Neural-network predictions for materials that may not exist (not calculations):

triclinic SrCoP2O7 (P-1, #2), (010) slab, from the bulk band edges
functional: ML-HSE06
ionization energy: 7.42 eV

monoclinic SrMnB2O5 (P21/c, #14), (010) slab, from the bulk band edges
functional: ML-HSE06
ionization energy: 5.62 eV